# Learned estimates of DFT results for known or invented materials

- amorphous Si81Sc19 oxide: ML-r2SCAN (remark: a learned potential made the glass) formation energy -3.03 eV/atom
- amorphous Ge21Si15Te44Se20: ML-r²SCAN+D3 (remark: a learned potential made the glass) formation energy -0.06 eV/atom
- amorphous Al53Y27Se15Ti5 oxide: ML-r2SCAN (remark: a learned potential made the glass) formation energy -3.11 eV/atom
- 60TiO2-40GeO2 glass (mol%): ML-r2SCAN (remark: a learned potential made the glass) formation energy -2.57 eV/atom
- amorphous Si56Al31Y13 oxide: ML-r2SCAN (remark: a learned potential made the glass) formation energy -3.09 eV/atom
- 36.1Al2O3-55.8SiO2-8.2TiO2 glass (mol%): ML-r2SCAN (remark: a learned potential made the glass) formation energy -3.02 eV/atom
- amorphous Si77Ti14Ca9 oxide: ML-r2SCAN (remark: a learned potential made the glass) formation energy -2.98 eV/atom
- amorphous Si78Mg22 oxynitride with 9% N: ML-r2SCAN (remark: a learned potential made the glass) formation energy -2.71 eV/atom
- amorphous Si44Al42Co14 oxynitride with 27% N: ML-r2SCAN (remark: a learned potential made the glass) formation energy -2.36 eV/atom
- 88SiO2-12MgO glass (mol%): ML-r2SCAN (remark: a learned potential made the glass) formation energy -2.91 eV/atom
- 74.6SiO2-13La2O3-12.4MgO glass (mol%): ML-r2SCAN (remark: a learned potential made the glass) formation energy -3.12 eV/atom
- Ge40Te52Se8 glass: ML-r²SCAN+D3 (remark: a learned potential made the glass) formation energy 0.03 eV/atom
- Sb28Se4S68 glass: ML-r²SCAN+D3 (remark: a learned potential made the glass) formation energy -0.10 eV/atom
- amorphous Sb66La34 oxide: ML-r2SCAN (remark: a learned potential made the glass) formation energy -2.35 eV/atom
- 37.6La2O3-49.6SiO2-12.8Y2O3 glass (mol%): ML-r2SCAN (remark: a learned potential made the glass) formation energy -3.47 eV/atom
- Si0.87Al0.13O1.685N0.167 glass: ML-r2SCAN (remark: a learned potential made the glass) formation energy -2.72 eV/atom
- 94.7SiO2-3.7Ta2O5-1.6Sc2O3 glass (mol%): ML-r2SCAN (remark: a learned potential made the glass) formation energy -2.94 eV/atom
- amorphous Si20Ga14Ge6Se60: ML-r²SCAN+D3 (remark: a learned potential made the glass) formation energy -0.40 eV/atom
- amorphous Al43Mg31As26 oxide: ML-r2SCAN (remark: a learned potential made the glass) formation energy -2.76 eV/atom
- 58.5SiO2-22Y2O3-19.5SrO glass (mol%): ML-r2SCAN (remark: a learned potential made the glass) formation energy -3.34 eV/atom
- amorphous Ga62Sr38 oxide: ML-r2SCAN (remark: a learned potential made the glass) formation energy -2.56 eV/atom
- Ga0.67Ti0.33O0.833N0.555 glass: ML-r2SCAN (remark: a learned potential made the glass) formation energy -1.81 eV/atom
- Ga14Sb8Se78 glass: ML-r²SCAN+D3 (remark: a learned potential made the glass) formation energy -0.17 eV/atom
- Si0.58Al0.28Y0.14O1.347N0.296 glass: ML-r2SCAN (remark: a learned potential made the glass) formation energy -2.71 eV/atom